Neural-network predictions (not first-principles results).

compound, space group, theory, "m*_DOS,h [m_e]"
Ba4La3YSe6S2F4, P4/nmm, ML-r2SCAN+rVV10, 3.31
KBiS4, P212121, ML-r2SCAN+rVV10, 4.6